{"formula": "scheelite-type calcium chromate", "xc": "ML-r2SCAN", "electronic contribution to the dielectric constant from r2SCAN": 4.0}
{"formula": "orthorhombic La3InOSe5", "sg": "#62", "xc": "ML-r2SCAN", "clamped-ion dielectric permittivity ε(∞)": 7.8}
{"formula": "tetragonal LiSrCuSnSe4", "sg": "#82", "xc": "ML-r2SCAN", "electronic contribution to the dielectric constant from r2SCAN": 7.1}
{"formula": "monoclinic Cd2ZnPSCl", "sg": "#9", "xc": "ML-r2SCAN", "electronic contribution to the dielectric constant from r2SCAN": 5.5}
{"formula": "benitoite-type KCaP3O9", "xc": "ML-HSE06", "clamped-ion dielectric permittivity ε(∞)": 2.2}
{"formula": "tetragonal Rb7AlGa8Te14Se3", "sg": "#123", "xc": "ML-HSE06", "clamped-ion dielectric permittivity ε(∞)": 5.7}
{"formula": "Ca(O2)3", "sg": "C2/c", "xc": "ML-HSE06", "clamped-ion dielectric permittivity ε(∞)": 3.3}
{"formula": "monoclinic SrMg3Bi8Te4S12", "sg": "#15", "xc": "ML-r2SCAN and r2SCAN+rVV10", "clamped-ion dielectric permittivity ε(∞)": 12}
{"formula": "C9H17NO6", "sg": "P21", "xc": "ML-r2SCAN+U and HSE06", "clamped-ion dielectric permittivity ε(∞)": 2.4}
{"formula": "monoclinic SrLaCuO2(BO3)", "sg": "#7", "xc": "ML-r2SCAN and HSE06", "clamped-ion dielectric permittivity ε(∞)": 3.9}
{"formula": "orthorhombic EuCuH4", "sg": "#36", "xc": "ML-HSE06", "clamped-ion dielectric permittivity ε(∞)": 6.2}
{"formula": "triclinic KHgSbS3", "sg": "#1", "xc": "ML-HSE06, on the structure from r2SCAN+rVV10", "HSE06 electronic dielectric constant": 5.4}
{"formula": "orthorhombic magnesium orthosilicate (Mg2SiO4)", "sg": "#65", "xc": "ML-PBEsol+U", "clamped-ion dielectric permittivity ε(∞)": 3.0}
{"formula": "monoclinic SrLaMgTaO6", "sg": "#7", "xc": "ML-r2SCAN", "clamped-ion dielectric permittivity ε(∞)": 4.2}
{"formula": "trigonal Cs2Ga4O7", "sg": "#162", "xc": "ML-r2SCAN", "electronic contribution to the dielectric constant from r2SCAN": 3.6}
{"formula": "Sr2TiCr2SeS6", "sg": "P21/m", "xc": "ML-r2SCAN", "electronic contribution to the dielectric constant from r2SCAN": 9}